Machine-learning estimates, not calculations

Within estimated DFT-r2SCAN, migration of the Si interstitial in zinc-blende boron monoarsenide (net charge +4) is found to have a migration barrier of 2.57 eV.
Migration of the I interstitial in ordered ferroelectric Hf0.5Zr0.5O2 (singly negative) was studied in ML-DFT-r2SCAN, where its migration barrier equals 1.04 eV.
Within ML-predicted DFT-r2SCAN, migration of the O interstitial in zinc-blende indium monophosphide (doubly negative) is found to have a migration barrier of 1.84 eV.
Within ML-estimated DFT-r2SCAN, S migration by the interstitial mechanism in AlAs (F-43m) (zinc-blende, charge -2) is found to have a migration barrier of 1.32 eV.
Within ML-DFT-r2SCAN, migration of the C interstitial in θ-aluminum(III) oxide (net charge 0) is found to have a migration barrier of 1.55 eV.
Vacancy-assisted diffusion of substitutional La on Zn sites in wurtzite zinc monoxide (singly negative) was studied in surrogate DFT-HSE06, where its migration barrier equals 1.68 eV.
Migration of the Zr interstitial in bulk 2H-tungsten(IV) sulfide (net charge 0) was studied in surrogate DFT-r2SCAN, where its migration barrier equals 1.62 eV.
Within ML-predicted DFT-r2SCAN, vacancy-assisted diffusion of substitutional Co on Ge sites in diamond-cubic germanium (singly positive) is found to have a migration barrier of 0.96 eV.
Ta migration by the interstitial mechanism in Y3Al5O12 (Ia-3d) (garnet, charge +5) was studied in ML-DFT-r2SCAN, where its migration barrier equals 1.79 eV.
Within ML-estimated DFT-r2SCAN, migration of the Mo interstitial in fluorite-type calcium difluoride (triply positive) is found to have a migration barrier of 2.58 eV.
Ta migration by the interstitial mechanism in ZnS (F-43m) (zinc-blende, charge +3) was studied in surrogate DFT-HSE06, where its migration barrier equals 1.27 eV.
Within estimated DFT-r2SCAN, vacancy-assisted diffusion of substitutional As on O sites in hexagonal lanthanum sesquioxide (singly negative) is found to have a migration barrier of 2.81 eV.
Within ML-estimated DFT-r2SCAN, migration of the Ru interstitial in wurtzite gallium mononitride (net charge 0) is found to have a migration barrier of 1.33 eV.
Within ML-DFT-r2SCAN, migration of the Mo interstitial in tetragonal zirconium(IV) oxide (triply positive) is found to have a migration barrier of 2.42 eV.
Migration of the Cu interstitial in rock-salt magnesium monoxide (singly negative) was studied in ML-predicted DFT-r2SCAN, where its migration barrier equals 0.74 eV.
Within surrogate DFT-r2SCAN, Pd migration by the interstitial mechanism in TiO2 (I41/amd) (anatase, charge 0) is found to have a migration barrier of 0.88 eV.